Neural-network predictions (not first-principles results).

We ran ML-r2SCAN+rVV10 on Rb2SeBr2Cl4 [I4/mmm] and found that its c-axis electron effective mass is 0.40 m_e.

We ran ML-r2SCAN+rVV10 on rhombohedral Cs3H2InPdS2 [R-3m] and found that its c-axis electron effective mass is 0.96 m_e.